Surrogate-model predictions for known or invented materials (not simulated directly).

Mg4BaTe4S in P213 by ML-r2SCAN+rVV10 -> formation enthalpy -1.31 eV/atom
Cs7Hf23Sc7TeN37 in Pca21 by ML-r2SCAN+rVV10 -> formation enthalpy -1.80 eV/atom
BeKSb in P4/nmm, at T = 300 K by ML-r2SCAN+rVV10 -> lattice thermal conductivity without isotope scattering 5.6 W/m·K
ordered Cs0.75K0.25SnAs in P63mc, (10-10) slab by ML-r²SCAN -> surface energy γ 0.36 J/m²
non-crystalline indium tin zinc germanium oxide (Sn/(In+Sn+Zn+Ge) = 0.32, Zn/(In+Sn+Zn+Ge) = 0.31, Ge/(In+Sn+Zn+Ge) = 0.05) by ML-r²SCAN (remark: a learned potential made the glass) -> εs 14.9
InCdSrGe2As3 in P4/mmm, (102) slab by ML-r2SCAN+rVV10 -> surface energy γ 0.63 J/m²
SnGa2ZnP4 in I-42m, missing P atom by ML-DD-RSH-CAM (remark: further charges may be stable) -> (+1/0) thermodynamic transition level above the valence band edge 0.99 eV
VIr on GaAs(110) by ML-r2SCAN with HSE06 band edges (remark: this method failed a lab check) -> Schottky barrier to the conduction band 0.53 eV
BiCs4Sb3S4O4 in Pm by ML-r2SCAN+rVV10 -> shear modulus G 9.5 GPa
crystalline Cu3Ni on amorphous ZrO2 with 7 O/nm² between them by ML-r²SCAN (remark: a learned potential made the glass) -> W_sep (unrelaxed) 2.63 J/m²
C2/m As2Te3(201) on Pm-3m BaSnO3(110) by ML-r2SCAN+rVV10 with HSE06 band edges -> valence band step from BaSnO3 to As2Te3 2.39 eV
amorphous Si57Y35La8 oxide by an ML model of a learned potential -> mass density (ρ) 3.70 g/cm3
Tb2Mg in I4/mmm, (103) surface by ML-r²SCAN -> WF 3.48 eV
MoTe2(001) (P21/m)/CaS(100) (Fm-3m) interface by ML-r2SCAN+rVV10 with HSE06 band edges (remark: this method failed a lab check) -> Schottky barrier to the conduction band 2.53 eV
Sc2Mo3O12 in Pbcn, interstitial Cu by an ML model of the study of a defect (r2SCAN, against HSE06's band edges) (remark: further charges may be stable) -> ΔHf of the defect at EF = E_VBM + Eg/2 in its most favorable growth limit 0.15 eV
non-crystalline Si₀.₄Nb₀.₂₇Al₀.₂B₀.₁₃O₁.₅₁N₀.₃₁ by ML-r2SCAN with HSE06's shift (remark: a learned potential made the glass; this method failed a lab check) -> predicted optical gap E_opt from Tauc extrapolation 3.93 eV
ThSiS4 in I41/amd, Th vacancy by ML-r2SCAN with HSE06 band edges (remark: further charges may be stable) -> (0/-1) thermodynamic transition level above the valence band edge 1.27 eV
Ca2PN3 in Cmc21, neutral missing N atom, N-rich growth conditions by ML-r²SCAN -> energy of formation 3.85 eV
non-crystalline tantalum titanium oxide (Ti/(Ta+Ti) = 0.35) by ML-r2SCAN with HSE06's shift (remark: a learned potential made the glass; this method failed a lab check) -> predicted optical gap E_opt from Tauc extrapolation 4.32 eV
junction between SrSnO3 and LaIn0.5Lu0.5O3, (001) orientation, at the in-plane lattice constant of NdScO3 by an ML model of a dielectric-dependent hybrid + SOC (remark: this method failed a lab check) -> conduction band step from SrSnO3 to LaIn0.5Lu0.5O3 2.71 eV
TiAlScO5 in F-43m, temperature: 300 by ML-r²SCAN -> lattice contribution to the thermal conductivity at 300 K (directional average, single isotope per element, r2SCAN + BTE) 11.5 W/m·K
GdSeF in R-3m, at 300 K by ML-r²SCAN -> lattice thermal conductivity without isotope scattering 4.3 W/m·K
NbN on ZnO(10-10) by ML-r2SCAN with HSE06 band edges (remark: this method failed a lab check) -> Schottky barrier to the conduction band -0.01 eV
Ca2Al2O5 (C2A) in Pbca by ML-r²SCAN -> shear modulus G 64 GPa